Estimated by a model fitted to DFT

The (Ca(Ga)–Sc(Ga)) defect complex in monoclinic Ga2O3 was studied in estimated HSE06, where its E_b (isolated defects minus complex) for Ca(Ga)[1-] + Sc(Ga)[0] -> (Ca(Ga)–Sc(Ga))[1-] equals 0.05 eV.
The (Mn(Hf)–Sr(Si)) defect complex in zircon-type HfSiO4 was studied in ML-HSE06, where its E_b (isolated defects minus complex) for Mn(Hf)[1+] + Sr(Si)[1+] -> (Mn(Hf)–Sr(Si))[2+] equals 0.85 eV.
The (Ba(Si)–Va(O)) defect complex in α-quartz SiO2 [#154] was studied in estimated HSE06, where its E_b (isolated defects minus complex) for Ba(Si)[1-] + Va(O)[0] -> (Ba(Si)–Va(O))[1-] equals 3.73 eV.
Within ML-HSE06, the (Mn(Hf)–Sr(Hf)) defect complex in monoclinic HfO2 is found to have an E_b (isolated defects minus complex) for n-type limit, E_F = E_c of -1.14 eV.
Within ML-HSE06, K on Ce's site next to Lu on Ce's site in ceria (CeO2) [Fm-3m] is found to have an E_b (isolated defects minus complex) for K(Ce)[0] + Lu(Ce)[1-] -> (K(Ce)–Lu(Ce))[1-] of 0.79 eV.
Interstitial C next to interstitial O in 2H-MoS2 [P63/mmc] was studied in ML-predicted HSE06, where its E_b (isolated defects minus complex) for n-type limit, E_F = E_c equals 0.68 eV.
The (Cl(C)–Mo(C)) defect complex in C [#227] was studied in ML-HSE06, where its E_b (isolated defects minus complex) for Cl(C)[2+] + Mo(C)[1+] -> (Cl(C)–Mo(C))[3+] equals 0.32 eV.
The (K(Zr)–Li(Zr)) defect complex in baddeleyite (ZrO2) was studied in ML-estimated HSE06, where its E_b (isolated defects minus complex) for Fermi level at the host's own trapped hole's level equals 0.85 eV.
Within estimated HSE06, the (Si(Zn)–C(i)) defect complex in ZnO is found to have an E_b (isolated defects minus complex) for Si(Zn)[2+] + C(i)[2+] -> (Si(Zn)–C(i))[4+] of -1.8 eV.
Within ML-HSE06, the (F(i)–Li(i)) defect complex in Ge is found to have an E_b (isolated defects minus complex) for neutral defects of 1.3 eV.
Within estimated HSE06, the (N(Al)–Zn(Al)) defect complex in AlN is found to have an E_b (isolated defects minus complex) for N(Al)[2+] + Zn(Al)[0] -> (N(Al)–Zn(Al))[2+] of 0.58 eV.
Within surrogate HSE06, the (Cl(i)–O(i)) defect complex in corundum (Al2O3) is found to have an E_b (isolated defects minus complex) for E_F = E_v + E_g/2 of 0.98 eV.
The (La(Si)–P(Si)) defect complex in 4H-SiC [#186] was studied in ML-predicted HSE06, where its E_b (isolated defects minus complex) for La(Si)[1-] + P(Si)[1+] -> (La(Si)–P(Si))[0] equals 0.66 eV.
The (C(Se)–Sb(Zn)) defect complex in ZnSe was studied in ML-predicted HSE06, where its E_b (isolated defects minus complex) for n-type limit, E_F = E_c equals 0.68 eV.
Within ML-HSE06, the (Cu(Sr)–Fe(i)) defect complex in tetragonal SrTiO3 is found to have an E_b (isolated defects minus complex) for Cu(Sr)[1+] + Fe(i)[3+] -> (Cu(Sr)–Fe(i))[4+] of 0.94 eV.
Within ML-HSE06, a complex of magnesium replacing copper and boron replacing copper in cuprite Cu₂O is found to have an E_b (isolated defects minus complex) for neutral defects of 0.04 eV.
Within estimated HSE06, Cu on W's site next to Mg on W's site in 2H-WS2 [P63/mmc] is found to have an E_b (isolated defects minus complex) for Cu(W)[0] + Mg(W)[0] -> (Cu(W)–Mg(W))[0] of 1.1 eV.
Within surrogate HSE06, Fe on Ga's site next to interstitial O in zinc-blende GaAs [F-43m] is found to have an E_b (isolated defects minus complex) for n-type limit, E_F = E_c of 0.16 eV.
The (Ca(B)–Mo(B)) defect complex in cubic BAs [#216] was studied in estimated HSE06, where its E_b (isolated defects minus complex) for Ca(B)[0] + Mo(B)[2+] -> (Ca(B)–Mo(B))[2+] equals 1 eV.
Li on Zn's site next to interstitial Co in InGaZnO4 [P2/m] (an ordered alloy) was studied in ML-estimated HSE06, where its E_b (isolated defects minus complex) for Li(Zn)[0] + Co(i)[2+] -> (Li(Zn)–Co(i))[2+] equals 1.39 eV.
Within ML-estimated HSE06, the (P(O)–Cr(i)) defect complex in HfZrO4 [#7] (ordered alloy) is found to have an E_b (isolated defects minus complex) for neutral defects of 2.24 eV.
The (As(Ga)–Y(Ga)) defect complex in GaP was studied in estimated HSE06, where its E_b (isolated defects minus complex) for As(Ga)[0] + Y(Ga)[0] -> (As(Ga)–Y(Ga))[0] equals 0.26 eV.
Within surrogate HSE06, the (Ta(In)–Ti(In)) defect complex in bixbyite In2O3 [#206] is found to have an E_b (isolated defects minus complex) for E_F = E_v + E_g/2 of -0.51 eV.
The (B(Ge)–F(i)) defect complex in quartz-type GeO2 was studied in ML-predicted HSE06, where its E_b (isolated defects minus complex) for B(Ge)[0] + F(i)[1+] -> (B(Ge)–F(i))[1+] equals 1.4 eV.